Surrogate-model predictions for possibly hypothetical materials (not simulated directly).

Within ML-r²SCAN, La7P3Se6 [R-3, #148] is found to have an average volume per atom of 29.9 Å^3/atom. Within ML-r²SCAN, Mg8Zn4PdAu5 [Fm-3m] is found to have an interband contribution to ε_2 at 1 eV of 43.8. Within ML-r²SCAN, ZnGaAlTe4 [I-4] is found to have a predicted minimum direct band gap of 1.78 eV. BaMn4P2 [Cmmm] was studied in ML-r²SCAN (remark: probably metallic, and in good metals electrons carry most of the heat), where its minimum lattice thermal conductivity equals 0.746 W/m-K. Within ML-r2SCAN+rVV10 shifted to the HSE06 gap, C18H38N4O7 [C2, #5] is found to have a ν_d of 65. YAu4BaAl2 [R-3m, #166] was studied in ML-r²SCAN, where its elastic constant C11 equals 135 GPa. MgCd2Sn3Pt6 [Imm2, #44] was studied in ML-r²SCAN, where its interband contribution to ε_2 at 5 eV equals 7.03. NaPr(TeO4)2 [P-1, #2] was studied in ML-r²SCAN, where its T_Debye equals 388 K.